Machine-learning estimates, not calculations

[estimated hybrid DFT (HSE06)] 4H-SiC (P63mc), Ge on C's site next to a vacancy of Si: binding energy for Ge(C)^{0} + V(Si)^{-} ⇌ (Ge(C)-V(Si))^{-} (isolated defects minus complex) = 2.69 eV
[estimated hybrid DFT (HSE06)] m-hafnia, complex of an interstitial lithium atom and yttrium on the hafnium site: binding energy for Y(Hf)^{0} + Li(i)^{+} ⇌ (Y(Hf)-Li(i))^{+} (isolated defects minus complex) = 0.13 eV
[ML-predicted hybrid DFT (HSE06)] sapphire (aluminum oxide), complex of lanthanum on the aluminum site and copper on the aluminum site (remark: shallow levels aren't counted): (2+/+) double donor level above the valence band = 0.31 eV
[surrogate hybrid DFT (HSE06)] wurtzite AlN (P63mc), Br on N's site next to W on Al's site (remark: shallow levels aren't counted): (5+/4+) transition level above the valence band = 0.82 eV